| Crystal | Space group | Theory | Energy offset of the next same-spin conduction band [eV] |
|---|---|---|---|
| TlPu(SeO3)2 | C2/c | ML-r²SCAN | 0.01 |
| FrNiAg3Br4F2 | Cmc2_1 | ML-r²SCAN+U | 0.05 |
| Ac2CrO2Se2 | P-1 | ML-r²SCAN | 0.49 |
| NiVF5 | C2/c | ML-r²SCAN+U | 0.42 |